- Zn₄BiSb (space group F-43m): ML-r2SCAN Im ε_inter at ħω = 0.75 eV 98
- HfTa4C5 (space group I4/m): ML-r2SCAN Im ε_inter at ħω = 0.75 eV 18